Predictions of a model fitted to DFT for known or invented materials

[ML-r2SCAN+rVV10] triclinic C13H15ClO7 (P1): Debye temperature θD from the average phonon frequency = 2121 K
[ML-r2SCAN+rVV10] Ca4HgSe5 (R-3m): Debye temperature θD from the average phonon frequency = 261 K
[ML-DFT (r2SCAN)] orthorhombic LuSc5WN8 (Immm): Debye temperature θD from the average phonon frequency = 715 K
[ML-DFT (r2SCAN)] AlPd2P2 (I4/mmm): Debye temperature θD from the average phonon frequency = 391 K
[ML-DFT (r2SCAN)] rhombohedral ZnSnAsN (R3m): Debye temperature θD from the average phonon frequency = 445 K
[ML-DFT (r2SCAN)] triclinic Ba4Bi2O9 (P-1): Debye temperature θD from the average phonon frequency = 476 K
[ML-DFT (r2SCAN)] monoclinic zirconium tungstate (C2/c): Debye temperature θD from the average phonon frequency = 766 K
[ML-DFT (r2SCAN)] Li14TaPO12 (P21/c): Debye temperature θD from the average phonon frequency = 843 K
[ML-DFT (r2SCAN)] Ca2(AuO3)F (P21/c): Debye temperature θD from the average phonon frequency = 576 K
[ML-DFT (r2SCAN)] trigonal BaTiTeO6 (P-31c): Debye temperature θD from the average phonon frequency = 711 K
[ML-DFT (r2SCAN)] orthorhombic RbBiF4 (Pnma): Debye temperature θD from the average phonon frequency = 356 K
[ML-DFT (r2SCAN)] hexagonal Pd2SnSb (P-6m2): Debye temperature θD from the average phonon frequency = 227 K
[ML-DFT (r2SCAN)] LiBa2AlS4 (P21/m): Debye temperature θD from the average phonon frequency = 401 K
[ML-DFT (r2SCAN)] orthorhombic Sr3SnOSe4 (Pna2_1): Debye temperature θD from the average phonon frequency = 285 K
[ML-DFT (r2SCAN)] triclinic BaAg2MnSeS3 (P1): Debye temperature θD from the average phonon frequency = 276 K
[ML-r2SCAN+rVV10] Ag2MgGeS4 (I-42m): Debye temperature θD from the average phonon frequency = 382 K
[ML-DFT (r2SCAN)] orthorhombic Ca2(GaO3)Br (Immm): Debye temperature θD from the average phonon frequency = 547 K
[ML-DFT (r2SCAN)] monoclinic Li2LuCu2Te4 (C2/m): Debye temperature θD from the average phonon frequency = 261 K
[ML-r2SCAN+rVV10] orthorhombic LaSc2InSe4S2 (Pnma): Debye temperature θD from the average phonon frequency = 314 K
[ML-r2SCAN+U] orthorhombic BiCrGeO5 (Pbam): Debye temperature θD from the average phonon frequency = 711 K
[ML-DFT (r2SCAN)] rhombohedral Ba2YSbS6 (R-3): Debye temperature θD from the average phonon frequency = 319 K
[ML-r2SCAN+U] rhombohedral Bi2(SeO4)3 (R-3): Debye temperature θD from the average phonon frequency = 711 K
[ML-DFT (r2SCAN)] RbCu3S2 (C2/m): Debye temperature θD from the average phonon frequency = 279 K
[ML-r2SCAN+U] ZrSO4 (C2/m): Debye temperature θD from the average phonon frequency = 806 K
[ML-DFT (r2SCAN)] monoclinic Li8Tl3GaAs4O16 (C2/c): Debye temperature θD from the average phonon frequency = 707 K
[ML-DFT (r2SCAN)] Nb2Ni2GaBi (I-42d): Debye temperature θD from the average phonon frequency = 348 K
[ML-DFT (r2SCAN)] hexagonal BaLaSi2Ge2N7 (P6_3mc): Debye temperature θD from the average phonon frequency = 836 K
[ML-DFT (r2SCAN)] cubic ordered Ba0.5Sr0.5B6 (Fm-3m): Debye temperature θD from the average phonon frequency = 1150 K
[ML-DFT (r2SCAN)] trigonal Rb3Ba2NpO6 (P3_112): Debye temperature θD from the average phonon frequency = 389 K
[ML-DFT (r2SCAN)] rhombohedral LaNa3S3 (R-3): Debye temperature θD from the average phonon frequency = 326 K
[ML-DFT (r2SCAN)] tetragonal Ba4Zr3O10 (I4/mmm): Debye temperature θD from the average phonon frequency = 514 K
[ML-r2SCAN+rVV10] monoclinic Sr14Ca7Sb7AsP10 (P2_1/c): Debye temperature θD from the average phonon frequency = 276 K